PtBrCl3 [No. 1] by ML-r²SCAN+rVV10 → gap to the next-higher conduction band 0.08 eV
ZrSr2O4 [No. 139] by ML-DFT-r2SCAN → gap to the next-higher conduction band 0.51 eV
Ca2K3H7 [No. 139] by ML-DFT-r2SCAN → gap to the next-higher conduction band 0.17 eV
W4BiCs5O16 [No. 15] by ML-DFT-r2SCAN → gap to the next-higher conduction band 0.00 eV